Rough figures, taken from calculations and perturbed at random

formula, symmetry, case, method, remark, result
monoclinic HfO2, P21/c, "extra, interstitial O atom next to an O atom at an interstitial site", approximate HSE06, -, thermodynamic +2/+1 level above the valence band 1.3 eV
corundum (Al2O3), -, Si substituting for Al in the first coordination shell of Ge occupying one Al site, approximate HSE06, -, charge-neutral pair binding energy 2.96 eV
4H-SiC, -, nearest-neighbour configuration of the C monovacancy and Sc at a site normally held by Si, approximate HSE06, -, position of the +1/0 level above the VBM 1.13 eV
monoclinic ZrO2, -, "interstitially diffusing F, q = -1", approximate r2SCAN, "The lowest form's or the saddle's largest moves, in the smaller cell and then in HSE06, add up to over 0.8 Å, so HSE06's value is less sure", diffusion barrier (within the (1 0 0) plane) 1.08 eV